Task: estimate the ML-r2SCAN meta-GGA result for the Ta–In antisite pair in tetragonal Zr2TaIn [#123] (charge: 0).
Answer: formation energy of a pair of neighbouring anti-site defects 0.85 eV